According to ML-r2SCAN, a neutral Eu vacancy in EuAgAu (Pnma) (Eu-rich) has a defect formation enthalpy ΔHf of 2.64 eV.
At the ML-r2SCAN level, a neutral Te vacancy in Mo2TeSe3 (P3m1) (Te-rich) shows a defect formation enthalpy ΔHf of 2.37 eV.